Machine-learning estimates, not calculations

InGaZnO4 (space group P2/m), Al substituting for Zn next to Si in place of one Zn atom, an ordered alloy by surrogate HSE06 → neutral binding energy -0.64 eV
rutile TiO2, B on Ti's site next to interstitial N by estimated HSE06 (remark: shallow levels aren't counted) → thermodynamic charge transition level (+4/+3) from the valence band 0.48 eV